{"compound": "tetragonal Pb2BiNiO6 (lead bismuth nickel oxide)", "space_group": "I4/m, tetragonal", "method": "ML-r2SCAN+U", "fractional change in magnetic moment per fractional change in volume": 0.3}